Machine-learning estimates, not calculations

P31c Si3N4(10-10) on Fm-3m MnS(100) | ML-estimated r2SCAN+rVV10 | W_sep 1.45 J m-2
orthorhombic TiP2S6(100) covered by orthorhombic ScSi(010) | ML-estimated r2SCAN+rVV10 (remark: this method failed a lab check: work of separation) | W_sep 1.35 J m-2
tetragonal Ir3Si(101) covered by cubic Ni3Ge(110) | ML-estimated r2SCAN+rVV10 | W_sep 4.79 J m-2
orthorhombic BiVO4(010) covered by hexagonal Re(10-11) | ML-estimated r2SCAN+rVV10 (remark: this method failed a lab check: work of separation) | W_sep 1.64 J m-2
hexagonal NdGa2(10-11) covered by trigonal PtSe2(0001) | ML-estimated r2SCAN+rVV10 | W_sep 1.15 J m-2
orthorhombic YSi(001) covered by cubic ThTe(100) | ML-estimated r2SCAN+rVV10 | W_sep 2.4 J m-2
hexagonal ZnO(0001)B covered by hexagonal TaS2(0001) | ML-estimated r2SCAN+rVV10 (remark: this method failed a lab check: work of separation) | W_sep 0.77 J m-2
rhombohedral LiCoO2(10-14) covered by hexagonal ZrB2(0001) | ML-estimated r2SCAN+rVV10 (remark: this method failed a lab check: work of separation) | W_sep 4.02 J m-2
tetragonal Ta3B2(100) covered by hexagonal TaGe2(10-10) | ML-estimated r2SCAN+rVV10 | W_sep 4.34 J m-2
orthorhombic Cu2SnTe3(101) covered by hexagonal Cr2AlC(0001) | ML-estimated r2SCAN+rVV10 | W_sep 2.74 J m-2
tetragonal Sr4As2O(110) covered by tetragonal Pt2Si(101) | ML-estimated r2SCAN+rVV10 (remark: this method failed a lab check: work of separation) | W_sep 1.26 J m-2
P4/nmm LaOCl(001) on Pnma PrScO3(101) | ML-estimated r2SCAN+rVV10 | W_sep 0.74 J m-2
orthorhombic Ge2ON2(110) covered by cubic HfB12(100) | ML-estimated r2SCAN+rVV10 (remark: this method failed a lab check: work of separation) | W_sep 2.95 J m-2
cubic HfO2(111) covered by hexagonal Be(10-10) | ML-estimated r2SCAN+rVV10 (remark: this method failed a lab check: work of separation) | W_sep 0.97 J m-2
tetragonal BaS3(100) covered by cubic LaPb3(100) | ML-estimated r2SCAN+rVV10 (remark: this method failed a lab check: work of separation) | W_sep 1.86 J m-2
tetragonal Zr5Te4(110) covered by cubic SrPd2(100) | ML-estimated r2SCAN+rVV10 | W_sep 1.6 J m-2